Surrogate-model predictions

Compound, Method, Remark, Ideal work of separation [J/m^2]
rhombohedral bismuth(0001)/body-centered cubic niobium(111) interface, estimated r²SCAN+rVV10, -, 2.22
cubic hafnium carbide (100)/orthorhombic rhodium(III) oxide (100) interface, estimated r²SCAN+rVV10, this method failed a lab check: work of separation, 2.53
rhombohedral RbSmS2(10-14)/C54 RuAl2(001) interface, estimated r²SCAN+rVV10, -, 1.12
face-centered cubic aluminum(111)/cubic scandium dodecaboride (111) interface, estimated r²SCAN+rVV10, -, 3.56
Pm-3m HoTl(110) on Fm-3m Au(111), estimated r²SCAN+rVV10, -, 2.55
Cmcm ScSi(010) on I4/mcm W2B(211), estimated r²SCAN+rVV10, -, 3.34
titanium dioxide (101) [P42/mnm]/trigonal calcium metaantimonate (10-11) interface, estimated r²SCAN+rVV10, -, 1.27
monoclinic bismuth dioxide (100)/layered perovskite Ca3Ti2O7(110) interface, estimated r²SCAN+rVV10, -, 0.9
Sc(0001) on VSi2(0001) (C40 structure), estimated r²SCAN+rVV10, "this method has passed no lab check, and failed one on pairs that react", 3.52
P4/nmm PbClF(001) on P4/nmm PrOI(001), estimated r²SCAN+rVV10, -, 0.34
Fe2P-type palladium silicide (11-21)/monoclinic ditellurium pentoxide (001) interface, estimated r²SCAN+rVV10, this method failed a lab check: work of separation, 1.43
I-42m V3S(110) on Fd-3m YRh2(110), estimated r²SCAN+rVV10, -, 3.5
I-42m Zr3GeO8(001) on Fd-3m ZnAl2S4(100), estimated r²SCAN+rVV10, -, 1.06
B2 SmRh(100)/tetragonal strontium orthotitanate (001) interface, estimated r²SCAN+rVV10, this method failed a lab check: work of separation, 1.67
P42/mnm ZnF2(100) on Pm-3m Na3OCl(100), estimated r²SCAN+rVV10, -, 1.38
trigonal silver subfluoride (10-10)/NaCl-type sodium iodide (110) interface, estimated r²SCAN+rVV10, this method failed a lab check: work of separation, 0.7
hexagonal zirconium(0001)/orthorhombic scandium monogermanide (001) interface, estimated r²SCAN+rVV10, -, 2.73
orthorhombic nickel germanide (101)/CsCl-type TiRe(110) interface, estimated r²SCAN+rVV10, -, 4.29
Pnma Ir2Si(010) on Pm-3m NbRh3(100), estimated r²SCAN+rVV10, -, 5.33
Cu3Au-type VIr3(110)/α-CaF2(110) interface, estimated r²SCAN+rVV10, this method failed a lab check: work of separation, 1.33
Na(110) on Bi2O3(010) (bismite structure), estimated r²SCAN+rVV10, this method failed a lab check: a work of adhesion's change between two substrates, 0.61
orthorhombic Pt2Ge3(100)/orthorhombic nickel monosilicide (011) interface, estimated r²SCAN+rVV10, -, 2.56
D03 LaMg3(100)/α-Bi2Ti4O11(100) interface, estimated r²SCAN+rVV10, this method failed a lab check: work of separation, 2.08
tantalum(110)/Ta-terminated tantalum nitride (10−12) (tungsten carbide structure), estimated r²SCAN+rVV10, "this method has passed no lab check, and failed one on pairs that react", 4.18